ML estimates for materials that may not exist (not simulated directly):

SrNi2As2 (strontium nickel arsenide) (No. 139) was studied in ML-revTPSS, where its estimated band gap equals 0.00 eV.

Within ML-DD-RSH-CAM, a Br_{S} center in PbSc2S4 (lead scandium sulfide) (No. 227) (remark: further charges may be stable) is found to have a (+/0) CTL above the VBM of 2.22 eV.

Within ML-r2SCAN meta-GGA, Li2SrBF8 (No. 2) is found to have a G of 14.6 GPa.

Within ML-r2SCAN+U, AcCu7W8O32 (actinium copper tungsten oxide) (No. 131) is found to have an E_form of -1.85 eV atom⁻¹.

Tl(10-10)/GaTe monolayer was studied in ML-r2SCAN+rVV10 with HSE06 band edges (remark: this method failed a lab check), where its n-type Schottky barrier equals 0.39 eV.

a β-Ga0.5Al1.5O3/β-Al1.25In0.25Ga0.5O3 heterostructure, (−201) orientation, at the in-plane lattice constant of β-Ga2O3 was studied in an ML model of a dielectric-dependent hybrid+SOC (remark: this method failed a lab check), where its conduction band offset E_c(β-Al1.25In0.25Ga0.5O3) − E_c(β-Al1.5Ga0.5O3) equals -0.42 eV.

A Gd_{Zn} center in ordered Hg0.5Zn0.5S (No. 160) was studied in ML-r2SCAN+rVV10 with HSE06 band edges (remark: further charges may be stable; 4f levels left out), where its (+/0) CTL above the VBM equals 1.39 eV.

Within ML-r2SCAN+U, a neutral O vacancy in CsVOF3 (Pbam) (O-rich) is found to have a defect formation enthalpy ΔH_f of 4.20 eV.

GdBaS2Cl4 (No. 26) was studied in ML-r2SCAN+rVV10, where its effective mass of holes equals 6.8 m_e.

Within ML-r2SCAN with hybrid band edges, the amorphous Be0.7Y0.3O1.15/WS2 monolayer interface (remark: a learned potential made the glass; this method failed a lab check) is found to have a conduction band offset E_c(Be0.7Y0.3O1.15) − E_c(WS2) of 3.30 eV.

a-As8Ga16Se76 was studied in ML-r2SCAN+D3 (remark: a learned potential made the glass), where its formation energy equals -0.18 eV atom⁻¹.

Within ML-r2SCAN+U+rVV10, Mn5CrO12 (C2/m) (at 300 K) is found to have a phonon thermal conductivity of the isotopically pure crystal of 66 W/m·K.

The (001) facet of VAsO3 (No. 62) was studied in ML-r2SCAN meta-GGA, where its surface energy equals 0.36 J m-2.

CaAg2SiS4 (I222) was studied in ML-HSE06 hybrid DFT, where its ε_∞ equals 5.63.

Within ML-HSE06 hybrid DFT, the (133) facet of La4B4Se3SO8 (No. 36) (from the bulk band edges) is found to have an ionization energy of 5.61 eV.

Within ML-r2SCAN+rVV10 with HSE06 band edges, the orthorhombic CrB(021)/rhombohedral Sr3P2O8(0001) interface (remark: this method failed a lab check) is found to have an n-type Schottky barrier of 3.33 eV.

Within ML-r2SCAN meta-GGA, the Ta-Fe-Os compound Ta2Fe3Os (No. 194) is found to have an estimated band gap of 0.00 eV.

Within ML-HSE06 hybrid DFT, Li2BaBiF6 (lithium barium bismuth fluoride) (No. 225) is found to have an estimated band gap of 0.00 eV.

Within ML-RPBE, the (100) facet of Mo3Mn3Si2 (molybdenum manganese silicide) (No. 5) is found to have a ΔE_H (RPBE) of -0.71 eV.

Within ML-r2SCAN meta-GGA, amorphous Al2O3 covered by AlW (remark: a learned potential made the glass; this method failed a lab check) is found to have a WF_eff of 3.74 eV.

Within ML-RPBE, the (100) facet of FIrIn (No. 14) is found to have a RPBE adsorption energy of OH of 0.56 eV.

Within ML-r2SCAN meta-GGA, Bi15AlZr16O56 (R-3m) is found to have an effective mass of holes of 3.00 m_e.

In2MnTeF8 (No. 65) was studied in ML-r2SCAN+U and HSE06, where its ε_∞ equals 2.86.

a-Ge11S19Sc70 was studied in ML-r2SCAN+rVV10 (remark: a learned potential made the glass), where its formation energy equals -0.87 eV atom⁻¹.

a β-Ga0.75Al1.25O3/β-Ga2O3 heterostructure, (001) orientation, at the in-plane lattice constant of β-Al0.5In0.5GaO3 was studied in an ML model of a dielectric-dependent hybrid+SOC (remark: this method failed a lab check), where its valence band offset E_v(β-Al1.25Ga0.75O3) − E_v(β-Ga2O3) equals -0.17 eV.

Within ML-r2SCAN+rVV10, Cu7In14Li7Rb2Te29 (No. 7) (temperature: 300) is found to have an average lattice thermal conductivity κ_L at 300 K without isotope scattering (Boltzmann transport equation, r2SCAN) of 0.78 W/m·K.

amorphous As53S29Se18 was studied in an ML model of a learned potential, where its mass density ρ_m equals 3.68 g/cc.

the Ti-Ir-Pd compound Ti6IrPd (No. 139) was studied in ML-r2SCAN meta-GGA, where its plasma frequency equals 3.21 eV.

Within ML-r2SCAN meta-GGA, the Cr-Ru-Rh compound CrRuRh6 (No. 123) is found to have an E_form of -0.06 eV atom⁻¹.

RbAu(SeO4)2 (C2/m) was studied in ML-HSE06 hybrid DFT, where its estimated band gap equals 3.12 eV.

Within ML-r2SCAN+rVV10, the (100) facet of SrPdNpSe3 (strontium palladium neptunium selenide) (No. 11) is found to have an E_vac − E_F of 4.15 eV.

Within ML-r2SCAN with HSE06 band edges, a K_{Sr} center in Ag2SrGeS4 (No. 154) (at the chemical potential limit most favorable to the defect) (remark: further charges may be stable) is found to have a ΔH_f (E_F = E_VBM + E_g/2) of -0.40 eV.